Gd₂OSe₄Th₄(403̄) surface in C2/m; ML-DFT-r2SCAN; γ_surf 0.82 J m⁻²
Ti3Pd13 in Pm-3m, (100) surface; ML-DFT-r2SCAN; γ_surf 1.90 J m⁻²
CaMg3Cd12Te16 in I-4m2, (100) surface; ML-DFT-r2SCAN; γ_surf 0.31 J m⁻²
AlC₂(0001) surface in P6/mmm; ML-r²SCAN+rVV10; γ_surf 0.38 J m⁻²